Learned estimates of DFT results for known or invented materials.

B4As3P [Pmc21] was studied in ML-r2SCAN, where its clamped-ion dielectric permittivity ε(∞) equals 9.3.
Sn₂Al₂O₇ [P2₁/c] was studied in ML-r2SCAN, where its clamped-ion dielectric permittivity ε(∞) equals 3.37.
Zn₅Se₄S [P3m1] was studied in ML-r2SCAN, where its ε_∞ (r2SCAN) equals 6.07.
BiK₂CsAs₂P₂ [P2₁2₁2₁] was studied in ML-HSE06, where its clamped-ion dielectric permittivity ε(∞) equals 5.44.
C₂H₈AuClN₄S₂ [C2/c] was studied in ML-r2SCAN, where its ε_∞ (r2SCAN) equals 3.43.
monoclinic TiBr₄ was studied in ML-r2SCAN, where its ε_∞ (r2SCAN) equals 3.34.
Within ML-r2SCAN, VAgK₂S₄ [Fddd] is found to have an ε_∞ (r2SCAN) of 4.50.
Within ML-r²SCAN and r²SCAN+rVV10, RhSeF [C2/m] is found to have a clamped-ion dielectric permittivity ε(∞) of 8.3.
CdZr₄As₆O₂₄ [R-3] was studied in ML-r2SCAN, where its clamped-ion dielectric permittivity ε(∞) equals 3.12.
Within ML-r2SCAN, Hg₂Rb₂TeS₄ [C2/c] is found to have an ε_∞ (r2SCAN) of 5.52.
Rb2Bi2MgS5 [Pnma] was studied in ML-r2SCAN, where its ε_∞ (r2SCAN) equals 6.09.
V₂Ca₂O₇ [I-43d] was studied in ML-HSE06, where its clamped-ion dielectric permittivity ε(∞) equals 3.23.
Within ML-r2SCAN, La₃Sr₂Si₃O₁₂F [P6₃/m] is found to have an ε_∞ (r2SCAN) of 3.26.
Within ML-r²SCANh, ThMgN₂ [R-3m] is found to have a clamped-ion dielectric permittivity ε(∞) of 6.57.
Within ML-r2SCAN, LiNbN2 [R-3m] is found to have an ε_∞ (r2SCAN) of 9.8.
K₂AsRhS₄ [C2] was studied in ML-HSE06, where its clamped-ion dielectric permittivity ε(∞) equals 5.05.
Within ML-HSE06, KGeCl₃ [Pnma] is found to have a clamped-ion dielectric permittivity ε(∞) of 3.32.
Within ML-r²SCANh, Re₃GaO₁₂ [R3c] is found to have a clamped-ion dielectric permittivity ε(∞) of 2.69.
Within ML-r2SCAN, ZnCu₂GeS₄ [I-42m] is found to have an ε_∞ (r2SCAN) of 8.1.
Mg₅Te₄S [P3m1] was studied in ML-r2SCAN, where its ε_∞ (r2SCAN) equals 4.75.
Ca2ScSbO6 [P-4m2] was studied in ML-r2SCAN, where its clamped-ion dielectric permittivity ε(∞) equals 3.85.
Within ML-r2SCAN, C12H18Cl4N2OZn [P-1] is found to have an ε_∞ (r2SCAN) of 2.73.
H7C13N11 [Pc] was studied in ML-r2SCAN, where its clamped-ion dielectric permittivity ε(∞) equals 2.86.
Within ML-r2SCAN, Sm₂Te₂SiN₂ [P-3m1] is found to have a clamped-ion dielectric permittivity ε(∞) of 7.76.